Estimates from a network trained on simulations (not first-principles results):

ML-r2SCAN meta-GGA run on hexagonal AgTa3S6 [P63/mcm], (0001) face finished: surface energy = 0.32 J/m²
ML-r2SCAN+rVV10 run on BaMnS2 [P21] finished: mean lattice thermal conductivity with one isotope of each element at 300 K by the Boltzmann equation in r2SCAN = 1.61 W/(m K)
ML-r2SCAN+rVV10 run on rhombohedral Cs2K2HgSb2 [R-3m] finished: mean electron effective mass = 0.31 electron masses
ML-r2SCAN with HSE06 band edges run on wurtzite-stannite Cu2CdSiS4, S-site Br, in the growth limit that most favours this defect (remark: further charges may be stable) finished: formation energy with Fermi level in mid gap = 1.27 eV
an ML model of a dielectric-dependent hybrid+SOC run on interface of PbGeO3 with BaSnO3, (001) orientation, at the in-plane lattice constant of La0.5Bi0.5AlO3 (remark: this method failed a lab check) finished: electron barrier from the first layer into the second = 1.53 eV
an ML model of a dielectric-dependent hybrid+SOC run on interface of β-AlGaO3 with β-Ga1.25Al0.75O3, (010) orientation, at the in-plane lattice constant of β-In0.25Ga1.75O3 (remark: this method failed a lab check) finished: electron barrier from the first layer into the second = -0.29 eV
ML-r2SCAN+rVV10 run on bilayer LaGeI (remark: this method failed a lab check) finished: work of separation = 0.230 J/m²
ML-GGA-PBEsol run on Zr3NiAl2N [Fd-3m] finished: formation energy = -1.06 eV per atom
ML-r2SCAN with HSE06 band edges run on SrSO4 [Pnma], N on O's site (remark: further charges may be stable) finished: transition level above valence band (0/-1) = 2.73 eV
ML-r2SCAN+rVV10 run on trigonal TlGaSe10S [P3m1] finished: mean electron effective mass = 0.53 electron masses
ML-r2SCAN+rVV10 run on rhombohedral ordered ZnSe0.5S0.5 [R-3m], (10-14) face finished: surface energy = 0.37 J/m²
ML-r2SCAN with HSE06 band edges run on H-terminated diamond(111)–ScNiGa2 interface (remark: this method failed a lab check) finished: electron barrier = 4.65 eV